formula & space group & theory & static dielectric constant κ \\
\hline
C$_{20}$H$_{22}$O$_6$ & #5 & ML-r2SCAN and r2SCAN+rVV10 & 3.7 \\
lanthanum tantalate (LaTaO$_4$) & #187 & ML-r2SCAN & 37 \\
FeTlFr$_2$F$_6$ & #17 & ML-r2SCAN+U and HSE06 & 12 \\
zinc iodide (ZnI$_2$) & #217 & ML-PBE0 & 5.9 \\
Al$_4$MgSrO$_8$ & #11 & ML-HSE06 & 12 \\
double perovskite TaLa$_2$NaO$_6$ & - & ML-r2SCAN & 27 \\
Bi$_4$Li$_3$RbSe$_8$ & #20 & ML-r2SCAN & 65 \\
Bi$_2$TbSe$_4$F & #123 & ML-r2SCAN & 68 \\
Ba$_3$Ge$_2$As$_4$ & #15 & ML-r2SCAN and r2SCAN+rVV10 & 18 \\
Tm$_2$SiS$_5$ & #62 & ML-r2SCAN & 14 \\
SrSn3O4 & P-62c & ML-r2SCAN & 13 \\
Ga$_2$Mg$_2$CaN$_4$ & #8 & ML-HSE06 & 16 \\
CrHg$_3$O$_6$ & #2 & ML-r2SCAN and HSE06 & 11 \\
Al5Cd6Hg4Sb5Cl20 & Cc & ML-r2SCAN and r2SCAN+rVV10 & 8 \\
Y$_3$DyK$_4$Se$_8$ & #146 & ML-r2SCAN & 12 \\
ZnBaGeSe$_4$ & #1 & ML-r2SCAN+rVV10 & 11 \\
BaAgB$_3$S$_6$ & #189 & ML-r2SCAN & 7 \\
Cr$_2$PO$_4$Cl & #14 & ML-r2SCAN+U and HSE06 & 8 \\
ThTi2O6 & C2/c & ML-HSE06 & 33 \\
MgCs$_3$H$_5$ & #140 & ML-r2SCAN & 9 \\
MgTcN2 & P63/mmc & ML-HSE06 & 23 \\
LaMg$_2$AgSe$_4$ & #121 & ML-r2SCAN and r2SCAN+rVV10 & 12 \\
TmMnO3 & P21/c & ML-PBEsol+U & 21 \\
AlCd$_2$AgTe$_4$ & #2 & ML-r2SCAN and r2SCAN+rVV10 & 10 \\
ordered Cd$_{0.125}$Zn$_{0.875}$Se & #216 & ML-r2SCANh & 9 \\
Zr$_{12}$CdCa$_7$O$_{32}$ & #8 & ML-r2SCAN and HSE06 & 17 \\
Hf$_{16}$O$_{31}$ & #8 & ML-PBEsol+U & 26 \\
CsHSeO3 & P-1 & ML-r2SCAN & 6.3 \\
NbV2O6 & Pc & ML-r2SCAN & 37 \\
CaAg2V4O12 & P4/nbm & ML-r2SCAN & 10 \\
ScLiSe$_2$ & #33 & ML-r2SCAN & 10 \\
Sr4Ca8SbAs7 & P4 & ML-r2SCAN and r2SCAN+rVV10 & 16 \\